Estimates, from a fitted model

For each compound: ML-estimated band gap [eV]; ML-estimated heat of formation [eV atom⁻¹]; ML-estimated volume per atom V₀ [Å³]; ML-estimated low-frequency dielectric constant
BaIn₇Na₃S₁₃ = 2.46, -1.05, 23.1, 15
CuGa₀.₆Tm₀.₄Se₂ = 1.69, -0.86, 22.4, 12
Gd1.7Pr0.3TiZnO6 = 3.69, -3.29, 12.03, 30
Cs₂HgSnTe₄ = 1.11, -0.68, 39.3, 11
Ag₂Br₄C₂O₁₇Sm₂ = 3.75, -0.98, 14.93, 10
AgBr₂IK₂ = 3.42, -1.42, 33.9, 7.0
Cu₂ZnSn₀.₅₉Ge₀.₄₁S₄ = 1.70, -0.58, 19.46, 10
Mg0.6Co0.4O = 3.36, -2.37, 9.53, 11
Ca₂Sb₂Sr = 1.68, -1.17, 35.5, 13
Fe0.98Cr0.02O = 1.59, -1.44, 10.11, 21
RbSn₀.₇₄Cr₁.₂₆O₆ = 2.22, -1.86, 16.84, 7.5
LiLaS₁.₉₉Se₀.₀₁ = 3.05, -2.12, 21.8, 17
Ag₃Ga₃GeSe₈ = 1.87, -0.49, 24.3, 10
Be₃MgTe₄ = 2.93, -0.59, 24.7, 8
Gd₂K₂As₁.₉₆P₀.₀₄O₉ = 5.06, -2.61, 15.26, 11
Ce₂O₆Te = 2.68, -2.84, 14.43, 15
GeInMg₆O₁₁Y = 4.96, -2.88, 11.26, 10
InP₀.₈Sb₀.₂ = 0.91, -0.29, 27.0, 14
Se₃SnTl₄ = 0.35, -0.37, 28.8, 63
Ge0.69Sn0.31Bi6Te10 = 0.21, -0.19, 32.8, 140
EuHgPdSe₅Sn = 1.23, -0.81, 25.6, 22
Cl₈HfSe = 3.57, -1.23, 28.3, 5.8
trigonal Mg₂Ga₁.₉₅Al₀.₀₅S₅ (P-3m1) = 3.38, -1.31, 20.1, 10
O₂RbY = 5.58, -3.03, 16.95, 13
Sr2Tl2CuO6 = 1.64, -1.66, 14.44, 18
cubic CsZr₀.₄₅W₁.₅₅O₆ (Fd-3m) = 3.54, -2.53, 15.80, 25
Br₂CdCuF₅Rb₃ = 2.70, -2.27, 21.5, 6.5
LiB2KSe4 = 2.81, -0.70, 24.0, 7.8
Rb₂Se₀.₆O₀.₄ = 2.05, -1.22, 35.6, 7.5
EuS₃Si = 2.36, -1.59, 23.4, 10
AsClO₄W = 3.07, -1.70, 16.63, 16
BaP₀.₉N₅.₁ = 4.71, -0.32, 15.58, 7.9